Estimates for ideal, clean interfaces

## hexagonal HfB2 (0001)/tetragonal BAsO4 (100) interface
surrogate r2SCAN+rVV10 results
remark: this method failed a lab check: work of separation
work of separation (WoS): 4.47 J/m^2